Machine-learning estimates, not calculations

At the surrogate r2SCAN+rVV10 level, Pbcn W2C(010)/R-3m B(01-12) (remark: this method failed a lab check: work of separation) shows a work of separation of 4.7 J/m².
At the surrogate r2SCAN+rVV10 level, F-43m AlSb(110) on Pnnm OsAs2(010) shows a work of separation of 1.1 J/m².
At the surrogate r2SCAN+rVV10 level, Pm-3m Ni3Ge(111) on Fm-3m Cu(110) shows a work of separation of 3.2 J/m².
At the surrogate r2SCAN+rVV10 level, P63/mmc NbSe2(0001)/Pm-3m K3OI(110) (remark: this method failed a lab check: work of separation) shows a work of separation of 0.4 J/m².
At the surrogate r2SCAN+rVV10 level, Pnnm NiSb2(010)/Cmc21 Bi2SiO5(110) (remark: this method failed a lab check: work of separation) shows a work of separation of 0.8 J/m².
According to surrogate r2SCAN+rVV10, P63/mmc Os(10-10)/Pm-3n Mo3Si(110) has a work of separation of 5.6 J/m².
According to surrogate r2SCAN+rVV10, P4/mmm CuAu(001)/Pnma Ca2Ge(001) (remark: this method failed a lab check: work of separation) has a work of separation of 2.3 J/m².
At the surrogate r2SCAN+rVV10 level, Fm-3m Ag(111)/P6/mmm YCu5(0001) shows a work of separation of 2.8 J/m².
According to surrogate r2SCAN+rVV10, Fm-3m Al(111)/Fddd RuGa2(111) (remark: this method failed a lab check: work of separation) has a work of separation of 2.1 J/m².
At the surrogate r2SCAN+rVV10 level, P-6m2 NbN(10-11)/Pnnm OsP2(001) (remark: this method failed a lab check: work of separation) shows a work of separation of 3.6 J/m².
At the surrogate r2SCAN+rVV10 level, P63/mmc ScTe(10-10) on I4/mmm Pt2Si(101) shows a work of separation of 1.4 J/m².
At the surrogate r2SCAN+rVV10 level, Pm-3m VIr3(111)/Pm-3m NbIr3(100) shows a work of separation of 5.8 J/m².
At the surrogate r2SCAN+rVV10 level, I4/mmm NbPd3(101)/I4/mcm Mo5Si3(100) shows a work of separation of 4.7 J/m².
At the surrogate r2SCAN+rVV10 level, Mg(0001)/YVO4(110) (zircon structure) (remark: this method failed a lab check: a work of adhesion's change between two substrates) shows a work of separation of 0.8 J/m².
At the surrogate r2SCAN+rVV10 level, Pm-3m TbHg(100) on Fd-3m MgIn2S4(100) (remark: this method failed a lab check: work of separation) shows a work of separation of 3.2 J/m².
According to surrogate r2SCAN+rVV10, Fd-3m Y2Ti2O7(100)/R-3m B(01-12) has a work of separation of 1.9 J/m².
According to surrogate r2SCAN+rVV10, Ag(001)/MoB2(01−12) (rhombohedral MoB2 structure) (remark: this method has passed no lab check, and failed one on pairs that react) has a work of separation of 2.4 J/m².
At the surrogate r2SCAN+rVV10 level, R-3 Mo3Te4(10-11)/Fm-3m SrO(100) (remark: this method failed a lab check: work of separation) shows a work of separation of 0.6 J/m².
According to surrogate r2SCAN+rVV10, TiN(001)/Sr-terminated SrVO3(001) (cubic perovskite structure) (remark: this method has passed no lab check, and failed one on pairs that react) has a work of separation of 0.9 J/m².
At the surrogate r2SCAN+rVV10 level, P63/mmc Ta4AlC3(0001)/Pm-3m ScPt(110) shows a work of separation of 3.7 J/m².
At the surrogate r2SCAN+rVV10 level, Pnma Cr3C2(100)/P63/mmc Mg(0001) shows a work of separation of 2.6 J/m².
According to surrogate r2SCAN+rVV10, Fm-3m Al(110)/P4/nmm LaOF(101) (remark: this method failed a lab check: work of separation) has a work of separation of 1 J/m².
According to surrogate r2SCAN+rVV10, Fm-3m CoSi2(111) on Pnma NiSi(001) has a work of separation of 2.9 J/m².
According to surrogate r2SCAN+rVV10, P63/mmc Ti2AlC(0001)/P63/mcm Hf5Ge3(10-10) has a work of separation of 4.2 J/m².
At the surrogate r2SCAN+rVV10 level, Fm-3m Pt(100)/Fm-3m CeO2(110) (remark: this method failed a lab check: work of separation) shows a work of separation of 1.7 J/m².
At the surrogate r2SCAN+rVV10 level, R-3m SnSb2Te4(0001)/Fm-3m Mg2Sn(111) shows a work of separation of 0.5 J/m².
According to surrogate r2SCAN+rVV10, I4/mcm Cr5B3(101) on P42/mnm CrO2(110) has a work of separation of 3.1 J/m².
At the surrogate r2SCAN+rVV10 level, P63/mmc Dy(0001)/F-43m SiC(110) (remark: this method failed a lab check: work of separation) shows a work of separation of 3.7 J/m².
According to surrogate r2SCAN+rVV10, C2/m TaSb2(20-1)/P4/mmm FeNi(101) has a work of separation of 2.5 J/m².
At the surrogate r2SCAN+rVV10 level, P42/mnm IrO2(100)/P63/mmc Ti2InN(10-10) shows a work of separation of 3.9 J/m².
According to surrogate r2SCAN+rVV10, Fd-3m Bi2Ru2O7(111) on Pnma Cd2GeAs4(100) (remark: this method failed a lab check: work of separation) has a work of separation of 1.2 J/m².
At the surrogate r2SCAN+rVV10 level, Au(001) on Ti-ended Ti5Si3(0001) (Mn5Si3 structure) (remark: this method has passed no lab check, and failed one on pairs that react) shows a work of separation of 3.7 J/m².